Estimated by a model fitted to DFT

With estimated r²SCAN+rVV10, we obtain for P63/mmc Zr(0001) on Pm-3m LiTl(111) an ideal work of separation (W$_{sep}$) of 2.05 J/m2.

With estimated r²SCAN+rVV10, we obtain for the HoHg (110)/CuBSe$_{2}$ (103) interface (remark: this method failed a lab check: work of separation) an ideal work of separation (W$_{sep}$) of 1.98 J/m2.

With estimated r²SCAN+rVV10, we obtain for Fm-3m La(111) on R3c LiNbO3(11-20) (remark: this method failed a lab check: work of separation) an ideal work of separation (W$_{sep}$) of 1.95 J/m2.

Calculations on the ZnGa$_{2}$Te$_{4}$ (100)/RbAu (100) interface with estimated r²SCAN+rVV10 yield an ideal work of separation (W$_{sep}$) of 1.05 J/m2.

Calculations on the interface between Ir (111) and Sr-terminated SrZrO$_{3}$ (101) with estimated r²SCAN+rVV10 (remark: this method failed a lab check: a work of adhesion's change between two substrates) yield a separation work of 1.08 J/m2.

With estimated r²SCAN+rVV10, we obtain for the RuO$_{2}$ (110)/Zr (10$\bar{1}$0) interface an ideal work of separation (W$_{sep}$) of 6.24 J/m2.

With estimated r²SCAN+rVV10, we obtain for I4/mcm Zr2Si(101) on Fm-3m Ir(100) an ideal work of separation (W$_{sep}$) of 5.58 J/m2.

Calculations on the SrMg$_{2}$As$_{2}$ (0001)/GaP (111)A interface with estimated r²SCAN+rVV10 yield an ideal work of separation (W$_{sep}$) of 1.09 J/m2.

Calculations on the Pd$_{2}$B (101)/TmTl (110) interface with estimated r²SCAN+rVV10 yield an ideal work of separation (W$_{sep}$) of 2.99 J/m2.

Calculations on I41/amd Sn(101) on P-6m2 NbN(10-10) with estimated r²SCAN+rVV10 yield an ideal work of separation (W$_{sep}$) of 1.11 J/m2.

Calculations on the Be (0001)/Ba$_{2}$ZnN$_{2}$ (101) interface with estimated r²SCAN+rVV10 (remark: this method failed a lab check: work of separation) yield an ideal work of separation (W$_{sep}$) of 0.82 J/m2.

With estimated r²SCAN+rVV10, we obtain for P-31m CdAs2O6(10-10) on P-3m1 Pd3P2S8(0001) an ideal work of separation (W$_{sep}$) of 0.13 J/m2.

With estimated r²SCAN+rVV10, we obtain for the Pt$_{3}$Si (110)/Pd (111) interface an ideal work of separation (W$_{sep}$) of 3.81 J/m2.

With estimated r²SCAN+rVV10, we obtain for the Zr$_{5}$Te$_{4}$ (110)/BiTi$_{8}$O$_{7}$ (010) interface an ideal work of separation (W$_{sep}$) of 1.09 J/m2.

With estimated r²SCAN+rVV10, we obtain for the hexagonal NbN (10$\bar{1}$0)/HgCdTe$_{2}$ (112) [zincblende (110)] interface (remark: this method failed a lab check: work of separation) an ideal work of separation (W$_{sep}$) of 0.31 J/m2.

Calculations on the K$_{2}$Se$_{3}$ (100)/NaAlF$_{4}$ (010) interface with estimated r²SCAN+rVV10 yield an ideal work of separation (W$_{sep}$) of 0.18 J/m2.

Calculations on the La$_{4}$Ti$_{3}$O$_{12}$ (0001)/CdTe (111)A interface with estimated r²SCAN+rVV10 yield an ideal work of separation (W$_{sep}$) of 0.43 J/m2.

With estimated r²SCAN+rVV10, we obtain for the rhombohedral LaAlO$_{3}$ (11$\bar{2}$0)/cubic ZnS (110) interface an ideal work of separation (W$_{sep}$) of 1.26 J/m2.

Calculations on P4/mmm TiAlN2(110) [rock salt (100)] on Ima2 Ba2In2O5(100) with estimated r²SCAN+rVV10 (remark: this method failed a lab check: work of separation) yield an ideal work of separation (W$_{sep}$) of 2.4 J/m2.

With estimated r²SCAN+rVV10, we obtain for the LaSe (100)/TaBO$_{4}$ (110) interface (remark: this method failed a lab check: work of separation) an ideal work of separation (W$_{sep}$) of 1.17 J/m2.

With estimated r²SCAN+rVV10, we obtain for the YGe (001)/TiAl$_{3}$ (001) interface an ideal work of separation (W$_{sep}$) of 2.28 J/m2.

With estimated r²SCAN+rVV10, we obtain for the Al (100)/Zr$_{3}$Si (100) interface an ideal work of separation (W$_{sep}$) of 3.17 J/m2.

With estimated r²SCAN+rVV10, we obtain for the Ni$_{3}$B (010)/LiI (100) interface (remark: this method failed a lab check: work of separation) an ideal work of separation (W$_{sep}$) of 1.3 J/m2.

Calculations on the Al (110)/LaCu$_{2}$ (10$\bar{1}$1) interface with estimated r²SCAN+rVV10 yield an ideal work of separation (W$_{sep}$) of 2.47 J/m2.

With estimated r²SCAN+rVV10, we obtain for the Ca$_{4}$Al$_{6}$O$_{13}$ (100)/PbSe (100) interface an ideal work of separation (W$_{sep}$) of 0.72 J/m2.

With estimated r²SCAN+rVV10, we obtain for the Si$_{2}$N$_{2}$O (100)/InGaN$_{2}$ (010) [wurtzite (10-10)] interface an ideal work of separation (W$_{sep}$) of 2.61 J/m2.

With estimated r²SCAN+rVV10, we obtain for the TaS$_{2}$ (0001)/CuS (0001) interface an ideal work of separation (W$_{sep}$) of 1.01 J/m2.

With estimated r²SCAN+rVV10, we obtain for the TiW (111) [bcc (111)]/Ir$_{2}$P (111) interface an ideal work of separation (W$_{sep}$) of 6.55 J/m2.

With estimated r²SCAN+rVV10, we obtain for P4/mmm TaRu(101) on P63/mmc GaSe(0001) (remark: this method failed a lab check: work of separation) an ideal work of separation (W$_{sep}$) of 0.9 J/m2.

Calculations on the Nb$_{3}$Se$_{4}$ (11$\bar{2}$0)/LaSn$_{3}$ (111) interface with estimated r²SCAN+rVV10 yield an ideal work of separation (W$_{sep}$) of 0.91 J/m2.

With estimated r²SCAN+rVV10, we obtain for Pnma Ni2Ge(100) on Pm-3m LaZn(110) an ideal work of separation (W$_{sep}$) of 2.76 J/m2.

With estimated r²SCAN+rVV10, we obtain for P63/mmc Nb4AlC3(0001) on Fm-3m TiN(100) an ideal work of separation (W$_{sep}$) of 2.63 J/m2.